Machine-learning estimates, not calculations

When a W–H defect pair (W_Al–H_i) in θ-Al2O3 is calculated with ML-HSE06 (remark: shallow levels aren't counted), the transition level above valence band (+1/0) is 3.74 eV. We ran ML-estimated HSE06 on a P–Se defect pair (P_Hf–Se_O) in monoclinic HfZrO4 in No. 7 (an ordered alloy) (remark: shallow levels aren't counted) and found that its transition level above valence band (+3/+1) is 1.72 eV. When a W–H defect pair (W_Ga–H_i) in wurtzite GaN in No. 186 is calculated with ML-predicted HSE06 (remark: shallow levels aren't counted), the transition level above valence band (+3/+2) is 0.87 eV. When a C–Mn defect pair (C_Ga–Mn_i) in cubic GaAs is calculated with ML-predicted HSE06 (remark: shallow levels aren't counted), the transition level above valence band (+2/+1) is 0.4 eV. When a F–Li defect pair (F_O–Li_i) in monoclinic HfO2 is calculated with surrogate HSE06 (remark: shallow levels aren't counted), the transition level above valence band (0/-2) is 5.61 eV. We ran estimated HSE06 on F on Si's site next to N on C's site in 4H-SiC in P63mc (remark: shallow levels aren't counted) and found that its transition level above valence band (0/-1) is 2.55 eV. When a P–vacancy defect pair (P_O–V_O) in monoclinic Ga2O3 is calculated with ML-predicted HSE06 (remark: shallow levels aren't counted), the transition level above valence band (+3/+1) is 1.8 eV. When a B–Be defect pair (B_Si–Be_Si) in low quartz (SiO2) is calculated with ML-HSE06 (remark: shallow levels aren't counted), the transition level above valence band (0/-1) is 2.23 eV. When Ta on Zr's site next to Te on O's site in monoclinic ZrO2 in P21/c is calculated with ML-HSE06 (remark: shallow levels aren't counted), the transition level above valence band (+5/+3) is 1 eV. When a Ge–vacancy defect pair (Ge_Sn–V_Sn) in rutile SnO2 is calculated with estimated HSE06 (remark: shallow levels aren't counted), the transition level above valence band (0/-1) is 1.93 eV. We ran ML-estimated HSE06 on a Ca–Na defect pair (Ca_B–Na_B) in h-BN (remark: shallow levels aren't counted) and found that its transition level above valence band (-2/-3) is 4.21 eV. We ran ML-HSE06 on Be on Ga's site next to Zr on In's site in InGaZnO4 in P2/m (an ordered alloy) (remark: shallow levels aren't counted) and found that its transition level above valence band (+1/0) is 0.46 eV. When a Hf–W defect pair (Hf_Al–W_Al) in w-AlN is calculated with estimated HSE06 (remark: shallow levels aren't counted), the transition level above valence band (+3/+2) is 1.83 eV. We ran ML-HSE06 on a Sb–Be defect pair (Sb_Zn–Be_i) in wurtzite ZnO (remark: shallow levels aren't counted) and found that its transition level above valence band (+3/+2) is 1.83 eV. We ran ML-predicted HSE06 on a C–Lu defect pair (C_O–Lu_Y) in cubic Y2O3 in No. 206 (remark: shallow levels aren't counted) and found that its transition level above valence band (+4/+2) is 2.68 eV. We ran ML-estimated HSE06 on a Te–Na defect pair (Te_Si–Na_i) in diamond cubic Si (remark: shallow levels aren't counted) and found that its transition level above valence band (+2/+1) is 0.36 eV.